Estimates for ideal, clean interfaces

Task: estimate the estimated r2SCAN+rVV10 result for the BN (110) (zinc blende structure)/Pb (111) interface (remark: this method failed its lab check).
Answer: ideal work of separation (W_sep) 0.61 J/m^2

Task: estimate the estimated r2SCAN+rVV10 result for the B2 NdZn (110)/tetragonal Ba2CaWO6 (112) interface (remark: this method failed a lab check: work of separation).
Answer: separation work 1.5 J/m^2

Q: What does estimated r2SCAN+rVV10 give for the cubic YB6 (110)/orthorhombic YGe (001) interface?
A: The separation work is 2.6 J/m^2.

Q: What does estimated r2SCAN+rVV10 give for the W5Si3-type V5Si3 (110)/zircon GdVO4 (100) interface (remark: this method failed a lab check: work of separation)?
A: The separation work is 2.16 J/m^2.

Task: estimate the estimated r2SCAN+rVV10 result for Ir(001) on W5Si3(101) (W5Si3 structure) (remark: this method has passed no lab check, and failed one on pairs that react).
Answer: ideal work of separation (W_sep) 5.61 J/m^2

Task: estimate the estimated r2SCAN+rVV10 result for the rhombohedral Sb2Te2Se (0001)/monoclinic ZrS3 (001) interface.
Answer: separation work 0.3 J/m^2

Q: What does estimated r2SCAN+rVV10 give for the orthorhombic Ni3B (001)/tetragonal Nb5Si3 (100) interface?
A: The separation work is 4.76 J/m^2.

Q: What does estimated r2SCAN+rVV10 give for the B2 YbIn (110)/hexagonal SrPd5 (10-10) interface?
A: The separation work is 3.69 J/m^2.

Task: estimate the estimated r2SCAN+rVV10 result for the CsCl-type HoMg (110)/cubic SrF2 (111) interface (remark: this method failed a lab check: work of separation).
Answer: separation work 0.61 J/m^2

Q: What does estimated r2SCAN+rVV10 give for the cubic C (100)/monoclinic LaNbO4 (110) interface?
A: The separation work is 0.98 J/m^2.

Q: What does estimated r2SCAN+rVV10 give for the tetragonal Cr5B3 (001)/TiAl3-type NbGa3 (001) interface?
A: The separation work is 5.74 J/m^2.

Q: What does estimated r2SCAN+rVV10 give for C2/m TaTe2(20-1) on R-3 ZnPtF6(01-12) (remark: this method failed a lab check: work of separation)?
A: The separation work is 0.35 J/m^2.

Task: estimate the estimated r2SCAN+rVV10 result for the orthorhombic YGe3 (010)/cubic V3Sn (100) interface.
Answer: separation work 3.2 J/m^2

Task: estimate the estimated r2SCAN+rVV10 result for the tetragonal FePd (101)/cubic LaPd3 (110) interface.
Answer: separation work 2.97 J/m^2

Task: estimate the estimated r2SCAN+rVV10 result for the PdSi (011) (MnP type)/Cu3Au (111) interface (remark: this method has passed no lab check, and failed one on pairs that react).
Answer: ideal work of separation (W_sep) 2.66 J/m^2

Q: What does estimated r2SCAN+rVV10 give for W(110) on TiB(101) (FeB structure) (remark: this method has passed no lab check, and failed one on pairs that react)?
A: The ideal work of separation (W_sep) is 4.45 J/m^2.

Q: What does estimated r2SCAN+rVV10 give for the CsCl-type YAg (110)/3C-Ag (110) interface?
A: The separation work is 2.31 J/m^2.

Task: estimate the estimated r2SCAN+rVV10 result for P41212 TeO2(100) on Pnma InSbS3(001).
Answer: separation work 0.19 J/m^2

Q: What does estimated r2SCAN+rVV10 give for P63/mcm Ti5Si3(10-10) on Fm-3m NaH(100) (remark: this method failed a lab check: work of separation)?
A: The separation work is 1.29 J/m^2.

Q: What does estimated r2SCAN+rVV10 give for the tetragonal Ta2Ni (110)/L12 Ni3Si (111) interface?
A: The separation work is 5.39 J/m^2.

Q: What does estimated r2SCAN+rVV10 give for P-3m1 Ag2F(10-10) on I4/mcm Ta2Si(101)?
A: The separation work is 2.83 J/m^2.

Q: What does estimated r2SCAN+rVV10 give for the anti-ThCr2Si2-type La2BiO2 (103)/monoclinic TiO (001) interface?
A: The separation work is 1.93 J/m^2.

Task: estimate the estimated r2SCAN+rVV10 result for the LiNbO3 (11−20) (lithium niobate type)/Os (0001) interface (remark: this method failed a lab check: a work of adhesion's change between two substrates).
Answer: ideal work of separation (W_sep) 1.49 J/m^2

Task: estimate the estimated r2SCAN+rVV10 result for the tetragonal SrGa4 (112)/hexagonal NbAu2 (11-20) interface.
Answer: separation work 2.44 J/m^2

Q: What does estimated r2SCAN+rVV10 give for the cubic ScAl3 (100)/tetragonal AlInAs2 (001) [zincblende (100)] interface (remark: this method failed a lab check: work of separation)?
A: The separation work is 1.58 J/m^2.

Q: What does estimated r2SCAN+rVV10 give for the D03 Fe3Si (100)/cubic perovskite RbGeI3 (100) interface (remark: this method failed a lab check: work of separation)?
A: The separation work is 1.28 J/m^2.

Q: What does estimated r2SCAN+rVV10 give for the hexagonal Sr (10-11)/PbFCl-type LaSF (001) interface (remark: this method failed a lab check: work of separation)?
A: The separation work is 0.93 J/m^2.

Task: estimate the estimated r2SCAN+rVV10 result for the cubic Ir (100)/cubic BaO (100) interface (remark: this method failed a lab check: work of separation).
Answer: separation work 1.29 J/m^2

Task: estimate the estimated r2SCAN+rVV10 result for the tetragonal TaAs (103)/TiSi2 (010) [Cmcm] interface.
Answer: separation work 2.59 J/m^2

Q: What does estimated r2SCAN+rVV10 give for Fm-3m Au(110) on Immm Nb3B4(001)?
A: The separation work is 3.53 J/m^2.

Q: What does estimated r2SCAN+rVV10 give for the cubic LaSn3 (111)/hexagonal CaAgP (0001) interface (remark: this method failed a lab check: work of separation)?
A: The separation work is 0.85 J/m^2.

Task: estimate the estimated r2SCAN+rVV10 result for the cubic LaZn (100)/cubic V3Ge (100) interface.
Answer: separation work 2.95 J/m^2